Estimates from a network trained on simulations

According to an ML model of a dielectric-dependent hybrid+SOC, a β-Al0.25In0.25Ga1.5O3/β-(Al0.25Ga0.75)2O3 heterostructure (substrate: β-In0.25Ga1.75O3(−201)) (remark: this method failed a lab check) has a conduction band offset Ec(second layer) − Ec(first layer) of 0.17 eV.

At the ML-r2SCAN level, the (010) surface of S4V3 (#60) shows a work function of 5.13 eV.

At the ML-r2SCAN level, Y3Fe2Tc3 (Pmmm) shows a bulk modulus of 110 GPa.

At the ML-r²SCAN+rVV10 level, the (001) surface of LaGa2O4Cl (P-1) shows an ionization potential (IP) of 7.72 eV.

At the ML-r2SCAN level, Cs3Ti12InN19 (Pm-3m) shows a bulk modulus of 173 GPa.

According to ML-r2SCAN, TcZr/a-Al2O3, with 4.5 O/nm² at the interface (remark: a learned potential made the glass) has an unrelaxed work of separation of 3.00 J m-2.

According to ML-HSE06, Ca5P2Sb (#140) has an estimated VBM–CBM gap of 0.10 eV.

At the ML-r²SCAN+rVV10 level, a-(GeO2)0.742(In2O3)0.258 (remark: a learned potential made the glass) shows a formation energy of -1.75 eV/atom.

According to ML-r2SCAN, CrMn2Na2S3Te3 (#194) has a bulk modulus of 40.3 GPa.

According to ML-r2SCAN, a-Si0.6La0.4O1.243N0.371 (remark: a learned potential made the glass) has a static dielectric constant ε0 of 13.9.

At the ML-r2SCAN level, a-Ta0.38Si0.37Al0.25O1.098N0.645 (remark: a learned potential made the glass) shows a formation energy of -2.18 eV/atom.

At the ML-r²SCAN with HSE06 band edges level, a La5Si3/c-BN(001) stack (remark: this method failed a lab check) shows a ΦBn of 3.41 eV.

At the ML-r²SCAN+rVV10 level, AgPt2Sn3Sr2Tm (#156) shows a rigidity modulus of 35.1 GPa.

According to ML-r2SCAN, crystalline W3AlC4/a-HfO2 (remark: a learned potential made the glass; this method failed a lab check) has an effective gate work function φm,eff of 4.12 eV.

According to ML-r²SCAN+rVV10, the (100) surface of C16H14S2 (P-1) has a specific surface energy of 0.10 J m-2.

At the ML-HSE06+SOC level, a ZnTe/Hg0.6875Cd0.3125S0.6875Te0.3125 heterostructure (substrate: InP(001)) (remark: this method failed a lab check) shows a conduction band offset Ec(second layer) − Ec(first layer) of -1.58 eV.